These calculated values have been blurred a little, so none is exact

α-Al2O3 (R-3c), F on the O site paired with Zr replacing an Al atom by approximate HSE06 (remark: some electrons of F_O–Zr_Al(-3) may be the host's own) → binding energy when E_F lies at the conduction band's bottom 2.69 eV